Machine-learning estimates, not calculations

Q: What does surrogate HSE06 give for a single Hf atom replacing Ga and an extra N atom between lattice sites side by side in wurtzite GaN?
A: The neutral binding energy is 2.07 eV.

Task: estimate the surrogate HSE06 result for a vacancy on the O sublattice in the first coordination shell of Na at an interstitial site in alpha-quartz SiO2.
Answer: neutral complex dissociation energy 1.35 eV

Task: estimate the ML-predicted HSE06 result for interstitial O beside a Ga_C substitution in 4H-SiC.
Answer: binding energy at E_F = mid-gap 0.51 eV

Q: What does ML-HSE06 give for the Hf_Ti substitutional defect adjacent to Mg substituting for Ti in anatase TiO2?
A: The binding energy (positive if they attract) (Hf_Ti(0) + Mg_Ti(+1) → Hf_Ti–Mg_Ti(+1)) is 0.07 eV.

Task: estimate the ML-HSE06 result for Ca on In's site next to K on In's site in InGaZnO4 (space group P2/m) (an ordered alloy).
Answer: binding energy of the pair in charge state -3 -0.74 eV

Task: estimate the ML-estimated HSE06 result for Na at a site normally held by Hf in the first coordination shell of substitutional Na on the Hf site in ferroelectric orthorhombic HfO2.
Answer: fixed-charge binding energy (q = -2) 1.07 eV

Task: estimate the ML-estimated HSE06 result for a nearest-neighbor pair of a Mn interstitial and a Be atom occupying an Al site in α-Al2O3.
Answer: neutral binding energy 5.49 eV

Q: What does estimated HSE06 give for the Lu_In-Ta_In complex in bixbyite In2O3 (space group Ia-3)?
A: The association energy for Lu_In(0) + Ta_In(+2) → Lu_In–Ta_In(+2) is 0.11 eV.

Task: estimate the surrogate HSE06 result for Si on Hf's site next to Zn on Zr's site in Hf0.5Zr0.5O2 in hafnia's polar orthorhombic form, with Hf and Zr in alternate (001) planes.
Answer: binding energy associated with Si_Hf(+1) + Zn_Zr(-1) → Si_Hf–Zn_Zr(0) 1.01 eV

Q: What does ML-HSE06 give for the nearest-neighbour pair of Ta at a site normally held by Mo and the La_Mo substitutional defect in bulk 2H-MoS2?
A: The neutral complex dissociation energy is 0.59 eV.

Q: What does surrogate HSE06 give for Cu occupying one Ge site as a nearest neighbour of F on the Ge sublattice in diamond-cubic Ge (space group Fd-3m)?
A: The binding energy (positive if they attract) (Cu_Ge(-1) + F_Ge(+1) → Cu_Ge–F_Ge(0)) is 2.51 eV.

Task: estimate the ML-predicted HSE06 result for substitutional Ca on the Zr site adjacent to Ga substituting for O in monoclinic ZrO2.
Answer: binding energy (positive if they attract) (Ca_Zr(-2) + Ga_O(+5) → Ca_Zr–Ga_O(+3)) 2.77 eV